Estimated by a model fitted to DFT

Compound, Symmetry, Case, Theory, Remark, Result
monoclinic HfO2, #14, Be_Hf-O_i pair, surrogate HSE06, shallow levels aren't counted, (2-/4-) thermodynamic transition level above the valence band edge 3.07 eV
4H-SiC, #186, pair made of a vanadium dopant on a silicon site and a silicon self-interstitial, ML-estimated HSE06, shallow levels aren't counted, (0/-) thermodynamic transition level above the valence band edge 2.49 eV